Calculated results with some random noise added

Formula	Symmetry	System	Theory	Remark	Result
α-quartz silicon dioxide	-	migration of the Na interstitial, 1+ charge state	approximate r2SCAN	-	E_m along [0 0 1] 0.33 eV
zinc-blende boron nitride	-	migration of the Li interstitial, 1+ charge state	approximate r2SCAN	-	energy barrier for three-dimensional migration 1.97 eV
ordered ferroelectric HZO	-	migration of the Ti interstitial, 4+ charge state	approximate r2SCAN	The lowest form's or the saddle's largest moves, in the smaller cell and then in HSE06, add up to over 0.8 Å, so HSE06's value is less sure	E_m along [1 0 0] 2.92 eV
rhombohedral LAO	-	vacancy-mediated F diffusion on the O sublattice, 1+ charge state	approximate r2SCAN	At the highest saddle the closed shell isn't the lowest electronic state	energy barrier for three-dimensional migration 3.04 eV
SnO	P4/nmm	Al migration by the interstitial mechanism, tetragonal, charge +3	approximate r2SCAN	The lowest form's or the saddle's largest moves, in the smaller cell and then in HSE06, add up to over 0.8 Å, so HSE06's value is less sure	(0 0 1) in-plane migration barrier 2.22 eV
Y2O3	Ia-3	Cl migration by the vacancy mechanism, bixbyite, on O's site, paired with a vacancy of O, charge +1	approximate HSE06	At the highest saddle the closed shell isn't the lowest electronic state; If the spin changes on the way, to 2 unpaired electrons, the barrier in r2SCAN could be as low as 2.29 eV	energy barrier for three-dimensional migration 2.38 eV
ordered zinc-blende InGaAs2	-	migration of the Sn interstitial, 2+ charge state	approximate r2SCAN	In r2SCAN a form with the displaced host atom further from the guest, or the host further rearranged, lies up to 0.1 eV below the lowest compact form	(0 0 1) in-plane migration barrier 0.65 eV
GaSb	F-43m	Ag migration by the interstitial mechanism, zinc-blende, charge +1	approximate HSE06	-	energy barrier for three-dimensional migration 0.02 eV
β-silicon nitride	-	migration of the Fe interstitial, neutral charge state, unpaired electrons: 2	approximate HSE06	-	E_m along [0 0 1] 0.9 eV
diamond-cubic carbon	-	migration of the Ar interstitial, neutral charge state	approximate r2SCAN	At the highest saddle the closed shell isn't the lowest electronic state	energy barrier for three-dimensional migration 3.17 eV
hexagonal lanthana	-	migration of the Mo interstitial, 2+ charge state	approximate r2SCAN	The lowest form's or the saddle's largest moves, in the smaller cell and then in HSE06, add up to over 0.8 Å, so HSE06's value is less sure; If the spin changes on the way, to 2 unpaired electrons, the barrier in r2SCAN could be as low as 2.43 eV; If the spin changes on the way, to 2 unpaired electrons, the barrier in HSE06 could be as low as 2.43 eV	(0 0 1) in-plane migration barrier 2.73 eV
Ta	Im-3m	In migration by the vacancy mechanism, bcc, on Ta's site, paired with a vacancy of Ta	approximate r2SCAN	-	energy barrier for three-dimensional migration 1.22 eV
ZnO	P63mc	Ru migration by the interstitial mechanism, wurtzite, charge +3, unpaired electrons: 1	approximate r2SCAN	The search reached its limit of time before it had tried every likely hop, so a lower path is likelier than usual	energy barrier for three-dimensional migration 0.96 eV
HfSiO4	I41/amd	F migration by the interstitial mechanism, zircon-type, charge -1	approximate r2SCAN	-	E_m along [0 0 1] 0.52 eV
NiSi2	Fm-3m	Ga migration by the vacancy mechanism, fluorite-type, on Ni's site, paired with a vacancy of Ni	approximate r2SCAN	In r2SCAN the search met a form with two or more host atoms on other elements' sites, 3.3 eV under the path's top; The r2SCAN search in 96 sites also met a path whose top is at only about 3.0 eV	energy barrier for three-dimensional migration 4.21 eV
zinc-blende ZnTe	-	migration of the Mn interstitial, 2+ charge state, unpaired electrons: 5	approximate r2SCAN	-	energy barrier for three-dimensional migration 0.32 eV
α-quartz germania	-	migration of the P interstitial, 1- charge state	approximate HSE06	In r2SCAN a form with the displaced host atom further from the guest, or the host further rearranged, lies up to 0.3 eV below the lowest compact form	energy barrier for three-dimensional migration 1.94 eV
polar orthorhombic hafnia	-	migration of the Si interstitial, neutral charge state	approximate r2SCAN	-	E_m along [0 0 1] 1.49 eV
zinc-blende aluminum arsenide	-	migration of the B interstitial, 1+ charge state	approximate r2SCAN	-	energy barrier for three-dimensional migration 0.12 eV